| crystal | theory | remark | Schottky barrier to the conduction band [eV] |
|---|---|---|---|
| P21/c MoO2(010) on P4mm PbTiO3(100) | ML-r2SCAN+rVV10 with HSE06 band edges | this method failed a lab check | 1.54 |